Surrogate-model predictions:

crystal	space group	case	functional	ΔE<sub>ads</sub>(NH<sub>3</sub>) at the HSE06 level [eV]
HfFe2Cu2O4	C2/c	(10-2) surface	an ML model of the study of adsorption in HSE06 (starting from r2SCAN's structures)	-1.0